Estimated by a model fitted to DFT

ML-estimated r2SCAN+rVV10 run on YB12(100) (Fm-3m)/Ta4AlC3(0001) (P63/mmc) finished: work of interfacial separation = 4.94 J/m2
ML-estimated r2SCAN+rVV10 run on I4/m Ta4N5(100) on P6/mmm FeSn(10-10) finished: work of interfacial separation = 1.75 J/m2
ML-estimated r2SCAN+rVV10 run on YZn(111) (Pm-3m)/Zr3Al3C5(0001) (P63/mmc) finished: work of interfacial separation = 2.19 J/m2
ML-estimated r2SCAN+rVV10 run on PtCoO2(01-12) (R-3m)/CoGa(110) (Pm-3m) finished: work of interfacial separation = 2.38 J/m2
ML-estimated r2SCAN+rVV10 run on MgGeP2(001) (I-42d)/AlAs(100) (F-43m) finished: work of interfacial separation = 2.54 J/m2
ML-estimated r2SCAN+rVV10 run on TaB(010) (Cmcm)/MnF2(110) (P42/mnm) (remark: this method failed a lab check: work of separation) finished: work of interfacial separation = 2.2 J/m2
ML-estimated r2SCAN+rVV10 run on HoTl(100) (Pm-3m)/BaCO3(001) (Pnma) (remark: this method failed a lab check: work of separation) finished: work of interfacial separation = 1.34 J/m2
ML-estimated r2SCAN+rVV10 run on film of Ce(111) on Zr-terminated SrZrO3(010) (remark: this method failed a lab check: a work of adhesion's change between two substrates) finished: work of separation (WoS) = 1.67 J/m2
ML-estimated r2SCAN+rVV10 run on film of Ba(110) on Ta2O5(100) (remark: this method failed a lab check: a work of adhesion's change between two substrates) finished: work of separation (WoS) = 1.27 J/m2
ML-estimated r2SCAN+rVV10 run on Co2AlSi2(0001) (P-3m1)/Al6Ge5(11-20) (R-3c) (remark: this method failed a lab check: work of separation) finished: work of interfacial separation = 2.43 J/m2
ML-estimated r2SCAN+rVV10 run on ScTaO4(010) (P2/c)/SiO2(001) (I-42d) finished: work of interfacial separation = 2.6 J/m2
ML-estimated r2SCAN+rVV10 run on NbN(10-11) (P-6m2)/ScPd3(110) (Pm-3m) finished: work of interfacial separation = 3.76 J/m2
ML-estimated r2SCAN+rVV10 run on Sr3BiN(110) (Pm-3m)/Ga2O3(01-12) (R-3c) finished: work of interfacial separation = 1.74 J/m2
ML-estimated r2SCAN+rVV10 run on PdHg(110) (P4/mmm)/LuPd(110) (Pm-3m) finished: work of interfacial separation = 2.7 J/m2
ML-estimated r2SCAN+rVV10 run on NbIr3(110) (Pm-3m)/BaWO4(001) (I41/a) (remark: this method failed a lab check: work of separation) finished: work of interfacial separation = 1.18 J/m2
ML-estimated r2SCAN+rVV10 run on HfB2(0001) (P6/mmm)/Ta2C(01-11) (P-3m1) finished: work of interfacial separation = 5.05 J/m2